Neural-network predictions for real and hypothetical materials (not simulated directly):

compound, symmetry, theory, elastic stiffness C13 [GPa]
Na2Cu2O3, I41/amd, ML-r2SCAN, 44
Cu7 Ga3 Mg2 V4, No. 58, ML-r2SCAN, 76
Ca2 Co1 Ge2 Ir4, No. 139, ML-r2SCAN, 102
Al4CuMn3P12, P-1, ML-r²SCAN+U, 51
CuRuTeSe6, P-31c, ML-r2SCAN, 34
Ca5Y2In4Sb8, P63/mmc, ML-r²SCAN+rVV10, 25
BaMg2IrIn, P4/mmm, ML-r2SCAN, 12
P1 Sb1 Se2 Y4, No. 10, ML-r2SCAN, 53
Ge2 In1 Sr2, No. 127, ML-r2SCAN, 28
Sc3Cu2Ga, P-3m1, ML-r2SCAN, 49
Nb8 Zn1, No. 139, ML-r2SCAN, 135
F6 Ga1 Sc1, No. 148, ML-r2SCAN, 22
Au1 Hf1 Mo1 Zr1, No. 15, ML-r2SCAN, 117
C1 Nb3 Tc2, No. 65, ML-r2SCAN, 165
Co2 P5 S16, No. 13, ML-r²SCAN+U, 11
Au1 Ni1 Te1 Zr1, No. 164, ML-r2SCAN, 37
N1 S2 Si1 Sm4, No. 164, ML-r2SCAN, 61
Al1 B1 Co2, No. 63, ML-r2SCAN, 148
N4 Pt1 Si1, No. 12, ML-r2SCAN, 35
C4H12BKO12Ca, No. 1, ML-r²SCAN+rVV10, 25
Sr2InTeO6, P21/c, ML-r2SCAN, 99
Br1 F6 Rh1, No. 148, ML-r2SCAN, 20
Au1 Cu1 Sb3, No. 188, ML-r2SCAN, 60
Ca5 La2 Mo5 O31 Si6, No. 119, ML-r²SCAN+U, 95
Ga2 Ti3 Zn3, No. 71, ML-r2SCAN, 75
Ga12 La6 Pd1 Pt3, No. 156, ML-r2SCAN, 56
HBrO3, P212121, ML-r²SCAN+rVV10, 11
C8 Mg1 Ni6 O24 Sr1, No. 155, ML-r²SCAN+U, 82
Al4 Br6 H1, No. 31, ML-r²SCAN+rVV10, 5
Au3 Pd2 Te3, No. 47, ML-r2SCAN, 64
Hf1 Mn2 O1 Zn1, No. 123, ML-r2SCAN, 81
B1 O5 Sn3, No. 55, ML-r²SCAN+U, 23